Estimated by a model fitted to DFT

ML-predicted hybrid DFT (HSE06) predicts that a sodium–chlorine defect pair ($\mathrm{Na_{i}}$–$\mathrm{Cl_{i}}$) in α-aluminium oxide (No. 167) has an association energy ($\mathrm{Cl_{i}}^{0}$ + $\mathrm{Na_{i}}^{+1}$ → ($\mathrm{Cl_{i}}$–$\mathrm{Na_{i}}$)$^{+1}$, > 0 is attractive) of 0.36 eV.